Rough figures, taken from calculations and perturbed at random

According to approximate r2SCAN, the +3 state of interstitially diffusing Ga in GeO2 (P3121) (α-quartz) has a migration barrier (along [0 0 1]) of 0.82 eV.
At the approximate r2SCAN level, Br atom at an interstitial site carrying total charge -1 in ZrSiO4 (I41/amd) (zircon-type) (remark: In r2SCAN a form with the displaced host atom further from the guest, or the host further rearranged, lies up to 1.1 eV below the lowest compact form) shows an energy barrier for diffusion (excluding formation) (along [0 0 1]) of 0.26 eV.
At the approximate r2SCAN level, gold hopping via vacancies in Mo (Im-3m) (bcc, on Mo's site, paired with a vacancy of Mo) shows a rate-limiting migration barrier (in all three dimensions) of 1.73 eV.
At the approximate HSE06 level, vacancy-mediated S diffusion in ZnSe (F-43m) (zinc-blende, on Se's site, paired with a vacancy of Se, charge 0) shows a rate-limiting migration barrier (in all three dimensions) of 2.58 eV.
At the approximate r2SCAN level, interstitial Mo atoms [+2] in rhombohedral LaAlO3 (unpaired electrons: 4) (remark: If the spin changes on the way, to 2 unpaired electrons, the barrier in r2SCAN could be as low as 0.89 eV; If the spin changes on the way, to 2 unpaired electrons, the barrier in HSE06 could be as low as 0.89 eV; If the spin changes on the way, to 0 unpaired electrons, the barrier in r2SCAN in the smaller cell could be as low as 1.03 eV; In r2SCAN, in the smaller cell, this record's own spin lies at only 1.24 eV at the highest saddle of the path with 0 unpaired electrons) shows a migration barrier (in all three dimensions) of 2.16 eV.
At the approximate HSE06 level, B interstitial, q = -1 in ZnTe (zinc-blende) shows an activation energy for migration (in all three dimensions) of 0.95 eV.
At the approximate r2SCAN level, Ti_int [+4] in YOF (rhombohedral) (remark: r2SCAN's barrier changed by +0.55 eV from the smaller supercell to the larger, so it may not be converged in the cell's size; In r2SCAN a form with the displaced host atom further from the guest, or the host further rearranged, lies up to 0.8 eV below the lowest compact form; In r2SCAN the search met a form with two or more host atoms on other elements' sites, 3.5 eV under the path's top; The r2SCAN search in 96 sites also met a path whose top is at only about 2.0 eV) shows a migration barrier (within the (0 0 1) plane) of 3.12 eV.
According to approximate HSE06, Si migration by the vacancy mechanism in In2O3 (Ia-3) (bixbyite, on In's site, paired with a vacancy of In, charge -2) has a rate-limiting migration barrier (in all three dimensions) of 1.99 eV.
According to approximate r2SCAN, Ti migration by the interstitial mechanism in Y3Al5O12 (Ia-3d) (garnet, charge +2, unpaired electrons: 2) has a migration barrier (in all three dimensions) of 1.03 eV.
At the approximate r2SCAN level, the +1 state of the Al interstitial in hexagonal La2O3 (remark: The lowest form's or the saddle's largest moves, in the smaller cell and then in HSE06, add up to over 0.8 Å, so HSE06's value is less sure) shows a migration barrier (within the (0 0 1) plane) of 0.82 eV.
At the approximate r2SCAN level, Ru_i carrying total charge 0 in MoS2 (bulk 2H) (remark: At the highest saddle the closed shell isn't the lowest electronic state; If the spin changes on the way, to 2 unpaired electrons, the barrier in r2SCAN could be as low as 0.87 eV; If the spin changes on the way, to 2 unpaired electrons, the barrier in HSE06 could be as low as 0.78 eV) shows a diffusion barrier (within the (0 0 1) plane) of 1.55 eV.
At the approximate HSE06 level, As-site Te with an adjacent As vacancy, q = +2 in AlAs (zinc-blende) (remark: The guest and the vacancy have formal charges of one sign, so they may repel, and be kept together only by the definition) shows a migration barrier (in all three dimensions) of 2.36 eV.